Estimated by a model fitted to DFT

β-Ga2O3, single Co interstitial directly beside S substituting for O
functional: ML-HSE06
binding energy of the neutral pair: -0.05 eV